Task: estimate the ML-r2SCAN+rVV10 result for the (01-18) surface of CdGe<sub>2</sub>As<sub>2</sub> in R-3m.
Answer: workfunction 4.51 eV